Pt3Ge3Sn2 (R32, rhombohedral) / ML-r2SCAN / mean interband ε″ (800–2500 nm) 37
Eu2YTa6Be3 (P21/m) / ML-revTPSS / net magnetic moment μ 0.33 Bohr magnetons per atom
ZrCuSi (P63/mmc) / ML-r2SCAN / T_Debye 514 K
Li2AlGeSe4 (P-4m2, tetragonal) / ML-r2SCAN / specific isochoric heat capacity cv at T = 298 K 0.43 J/(g K)
ZnMn2Te4 (C2/m, monoclinic) / ML-r2SCAN / spin polarization at the Fermi level 93 %
Hf2IrAl3 (P63/mmc, hexagonal) / ML-r2SCAN / imaginary part of the interband dielectric function at 1 eV 30
LaIr4Ga6 (P-6m2, hexagonal) / ML-r2SCAN / volume-normalised absorption cross-section of a small spherical particle in water over 400–700 nm 16 μm²/μm³
CsBS2 (R-3c, rhombohedral) / ML-r²SCAN shifted to the HSE06 gap / refractive index at 589 nm for light polarized along c 1.8